Estimates for ideal, clean interfaces

P-421c Pd4Se(110) on P31c Si3N4(10-10) by estimated r2SCAN+rVV10 (remark: this method failed a lab check: work of separation) → work of separation W_sep 2.77 J/m²
Cu(100) on a TiAlN2(001) [rock salt (100)] substrate by estimated r2SCAN+rVV10 → work of separation W_sep 2.21 J/m²
NiAs(10-10) on a HoMg(100) substrate by estimated r2SCAN+rVV10 → work of separation W_sep 3.48 J/m²
I4/mmm Pt2Si(101) on Fm-3m TbAs(100) by estimated r2SCAN+rVV10 → work of separation W_sep 1.75 J/m²
Nb2Se(001) on a TbZn(100) substrate by estimated r2SCAN+rVV10 → work of separation W_sep 2.32 J/m²
Fe2O3(01-12) on a GaF3(01-12) substrate by estimated r2SCAN+rVV10 → work of separation W_sep 1.34 J/m²
ZrAl3(101) on a RbTbS2(10-14) substrate by estimated r2SCAN+rVV10 (remark: this method failed a lab check: work of separation) → work of separation W_sep 1.07 J/m²
SrCaSn(100) on a TiO2(101) (I41/amd) substrate by estimated r2SCAN+rVV10 → work of separation W_sep 1.28 J/m²
polar orthorhombic ZrO2(100) on a CaSb2O6(10-12) substrate by estimated r2SCAN+rVV10 → work of separation W_sep 2.11 J/m²
hexagonal NbN(10-11) on an Al(100) substrate by estimated r2SCAN+rVV10 → work of separation W_sep 3.25 J/m²
Cu(111) on a RbBr(100) substrate by estimated r2SCAN+rVV10 (remark: this method failed a lab check: work of separation) → work of separation W_sep 0.35 J/m²
Fm-3m CdF2(110) on Pnma Sb2S3(100) by estimated r2SCAN+rVV10 → work of separation W_sep 0.5 J/m²
Pm-3m ScAl3(100) on P63mc CdS(10-10) by estimated r2SCAN+rVV10 (remark: this method failed a lab check: work of separation) → work of separation W_sep 1.12 J/m²
TiSi2(111) (Fddd) on a CaAg(111) substrate by estimated r2SCAN+rVV10 → work of separation W_sep 1.75 J/m²
LaZn5(10-10) on a Nb5Se4(100) substrate by estimated r2SCAN+rVV10 → work of separation W_sep 1.07 J/m²
Ta2N(11-2-1) on a TaSb2(20-1) substrate by estimated r2SCAN+rVV10 → work of separation W_sep 2.54 J/m²
Cu(100) on a MnIr(112) substrate by estimated r2SCAN+rVV10 → work of separation W_sep 3.57 J/m²
CoSi(100) on a Pt(100) substrate by estimated r2SCAN+rVV10 → work of separation W_sep 4.31 J/m²
WC(10-10) on a HoNiSb(110) substrate by estimated r2SCAN+rVV10 (remark: this method failed a lab check: work of separation) → work of separation W_sep 2.91 J/m²
Cd(0001) on a BaPdS2(110) substrate by estimated r2SCAN+rVV10 (remark: this method failed a lab check: work of separation) → work of separation W_sep 0.58 J/m²
PdCu3(110) on a cubic ZnS(100) substrate by estimated r2SCAN+rVV10 (remark: this method failed a lab check: work of separation) → work of separation W_sep 1.79 J/m²
P63/mmc Ru(10-10) on Cmcm CaTi2O4(010) by estimated r2SCAN+rVV10 → work of separation W_sep 2.96 J/m²
ScGe(001) on a Co2MnSn(111) substrate by estimated r2SCAN+rVV10 → work of separation W_sep 3.53 J/m²
P63/m Nb3Te4(10-10) on P-3m1 Sb2Te(0001) by estimated r2SCAN+rVV10 → work of separation W_sep 0.73 J/m²
Pt(111) on top of Re-terminated ReB2(0001) (rhenium diboride type) by estimated r2SCAN+rVV10 (remark: this method has passed no lab check, and failed one on pairs that react) → work of separation W_sep 5.66 J/m²
Pm-3m VTc(100) on Pm-3m ErMg(110) by estimated r2SCAN+rVV10 → work of separation W_sep 3.56 J/m²
Fd-3m LaNi2(100) on Fm-3m LaMg3(100) by estimated r2SCAN+rVV10 → work of separation W_sep 2.39 J/m²
NaInS2(10-14) on an AlInP2(100) [zincblende (110)] substrate by estimated r2SCAN+rVV10 → work of separation W_sep 0.81 J/m²
Cu(111) on top of YF3(001) (β-YF3 type) by estimated r2SCAN+rVV10 (remark: this method failed a lab check: a work of adhesion's change between two substrates) → work of separation W_sep 0.66 J/m²
Pm-3m LaPb3(100) on P-3m1 La2O2S(0001) by estimated r2SCAN+rVV10 (remark: this method failed a lab check: work of separation) → work of separation W_sep 0.87 J/m²
Co2AlSi2(11-20) on a TaTe4(100) substrate by estimated r2SCAN+rVV10 → work of separation W_sep 0.97 J/m²
R-3m PdCoO2(01-15) on P-6m2 WC(10-10) by estimated r2SCAN+rVV10 → work of separation W_sep 3.17 J/m²